According to ML-r2SCAN+rVV10, Mn6GePo4 (P4/n) has a shear elastic modulus of 12.9 GPa.

According to ML-r²SCAN, tetragonal Ca3Y5Ga4Ni (P4/mmm) has a shear elastic modulus of 31.7 GPa.

At the ML-r²SCAN level, tetragonal Pr2ScO2 (P4/mbm) shows a shear elastic modulus of 53 GPa.

At the ML-r²SCAN level, hexagonal Sr2Mg12In7 (P-6) shows a shear elastic modulus of 20.7 GPa.

At the ML-r²SCAN level, cubic Bi3Ga (Pm-3m) shows a shear elastic modulus of 10.5 GPa.

At the ML-r²SCAN level, rhombohedral Mg3Al4Te8 (R-3m) shows a shear elastic modulus of 13.2 GPa.

According to ML-r²SCAN, Ce2PdRuRhAu (Imma) has a shear elastic modulus of 36.1 GPa.

At the ML-r²SCAN level, orthorhombic Mg8RhSn2 (Immm) shows a shear elastic modulus of 23.9 GPa.